# Surrogate-model predictions for known or invented materials (not first-principles results)

Mg2Pd6Cu in P42/mnm, (100) surface | ML-r²SCAN | surface energy per unit area: 1.60 J/m²
amorphous Al95Si5 oxide | ML-r²SCAN (remark: a learned potential made the glass) | ε(0): 8.3
monolayer h-BN supported on HfSiS | ML-r2SCAN+rVV10 | rigid work of separation: 0.28 J/m²
Na7NbP4 in C2 | ML-r²SCAN | average electron effective mass: 1.75 m₀